Estimates, from a fitted model

Columns: ML-estimated formation enthalpy [eV/atom]; ML-estimated bulk modulus B [GPa]; ML-estimated average volume per atom [Å³]; ML-estimated α_L [ppm/K]; ML-estimated highest Γ-point phonon frequency [cm⁻¹]
Y3In2SbSeO9 | -2.69 124 14.61 10 717
LiNd2Nb3SeO10 | -3.03 116 13.65 10 841
K2O3Ti | -2.69 53 16.61 19 791
CuMo3 | 0.07 240 14.71 7.8 282
AlS3Cs3 | -1.53 17.6 34.7 27 460
RbYO2 | -3.03 86 16.95 13 472
Na4O23 | -0.37 13.5 13.67 34 1375
YIn2 | -0.56 63 25.2 17 184
SrZnS2 | -1.69 58 22.6 14 335
K2Hg2PdCl8 | -1.24 17.3 27.0 34 354
Li3Si5 | -0.17 62 16.25 14 463
BaYNi2As3 | -0.95 73 21.0 14 246
CaZr2S5 | -1.97 64 21.7 12 384
BrCl5 | -0.14 6.7 28.7 47 485
AlFe2F7 (P2_1/c, #14) | -3.03 88 11.59 11 658
Mg3Pd2 | -0.57 79 17.83 17 295
Ga3SiF13 | -3.09 33.2 12.06 18 816
Cc H2Si2Se5 | -0.39 12.3 24.1 19 1786
ClF5 | -0.71 8.1 14.99 44 879
RbBrO2F2 | -1.16 15.0 18.51 52 753
Na2MnSn3Se2Cl6 | -1.23 25.1 26.4 23 256
K0.3Rb0.7I | -1.70 11.5 47.9 41 97.8
Ge3Sb2Se6 | -0.31 42.9 24.7 16 231
Cs5FeIn4Br19 | -1.41 12.5 36.3 30 227